Estimates from a network trained on simulations for possibly hypothetical materials (not simulated directly)

ordered In0.8Ga1.2PdPt in R-3m by ML-r2SCAN -> predicted band gap 0.00 eV
LiZnBiF6 in P321 by ML-r2SCAN+rVV10 -> shear modulus of elasticity 27.5 GPa
F1 Fe1 Ge1 O3 in Amm2 by ML-r2SCAN+U -> bulk modulus B0 182 GPa
amorphous silicon boron aluminum oxynitride (Si0.67B0.19Al0.14O0.842N0.662) by ML-r2SCAN+rVV10 (remark: a learned potential made the glass) -> formation energy E_f -2.00 eV/atom
Cl4 Cu1 Ga1 P2 in Ccce, (010) surface plane by ML-r2SCAN+rVV10 -> valence band maximum below the vacuum level 6.53 eV
Na2Ni(C5O5)2·6H2O in P-1 by ML-r2SCAN (remark: without LO-TO splitting) -> highest optical phonon frequency at Γ 3518 cm^-1
amorphous Ga0.6Sn0.4O1.46N0.16 on GaN by ML-r2SCAN with hybrid band edges (remark: a learned potential made the glass; this method failed a lab check) -> electron barrier height -0.63 eV
Br7 Rh3 S1 in P-42m by ML-r2SCAN+rVV10 -> electron effective mass m* 1.06 m_0
Cd1 F8 Ir1 Li2 in Cmmm, fluorine vacancy hopping, ion charge: 1, path: the easiest by ML-r2SCAN on a learned potential's paths -> activation energy for migration 0.42 eV
a-S0.72As0.11Ge0.1Se0.07 by ML-r2SCAN+D3 (remark: a learned potential made the glass) -> predicted bandgap energy with band tails omitted 2.24 eV
Ga4 O9 P2 in Pbam by ML-r2SCAN (remark: without LO-TO splitting) -> highest optical phonon frequency at Γ 1138 cm^-1
a-Nb0.56Sr0.44O1.84 by ML-r2SCAN+rVV10 (remark: a learned potential made the glass) -> Young's modulus 60 GPa
Al0.25Ga0.75As0.0625Sb0.9375/In0.625Al0.375As0.5Sb0.5 interface, coherently strained to (001)-oriented In0.5Al0.5As by ML-HSE06 + spin-orbit coupling (remark: this method failed a lab check) -> VBO (Al0.25Ga0.75As0.0625Sb0.9375 relative to In0.625Al0.375As0.5Sb0.5) 0.28 eV
Li2 O6 Pt1 Se1 in Pnn2 by ML-r2SCAN -> electron effective mass m* 1.59 m_0
Dy1 Ge1 O6 Ta1 in P312, (10-11) surface plane by ML-r2SCAN (remark: 4f levels left out) -> valence band maximum below the vacuum level 7.29 eV
SnSi23O48 in C2 by ML-r2SCAN -> predicted band gap 5.25 eV
Co1 Si2 Tm1 in Cmcm by ML-r2SCAN -> formation enthalpy -0.76 eV/atom
Au1 Cu1 Sn2 Ti2 in Immm, (110) surface plane by ML-r2SCAN -> WF 4.52 eV
Ti3AlC2(0001)/WSe2(0001) junction by ML-r2SCAN+rVV10 (remark: this method failed a lab check) -> work of separation W_sep 1.75 J/m^2
Co2FeAl(100)/rhombohedral InSe(0001) interface by ML-r2SCAN+rVV10 with HSE06 band edges (remark: this method failed a lab check) -> barrier height ΦBn 0.57 eV
Gd6Cr36Ag14Sb7 in C2/m by ML-r2SCAN -> Drude plasma energy ħΩ_p 1.66 eV
N4 Ta1 Ti3 in Pm-3m by ML-r2SCAN -> direction-averaged coefficient of linear thermal expansion (CLTE) at room temperature 7.7 ppm/K
AlxGa1−xN (x = 0.1875)/InxGa1−xN (x = 0.25) interface, coherently strained to (0001)-oriented Al0.6875Ga0.3125N by ML-HSE06 + spin-orbit coupling (remark: this method failed a lab check) -> VBO (Al0.1875Ga0.8125N relative to In0.25Ga0.75N) -0.48 eV
InxGa1−xAs (x = 0.625)/ZnS interface, coherently strained to (001)-oriented AlAs by ML-HSE06 + spin-orbit coupling (remark: this method failed a lab check) -> VBO (In0.625Ga0.375As relative to ZnS) 1.49 eV